ML-r2SCAN+rVV10 and r2SCAN predicts that GaGeAsSe (space group P3m1) has a maximum harvesting FOM (e31,f)²/(ε_0ε_r) of 0.3 GPa.

ML-r2SCAN meta-GGA gives SrGd2TiO6 (space group R3) a maximum harvesting FOM (e31,f)²/(ε_0ε_r) of 3.2 GPa.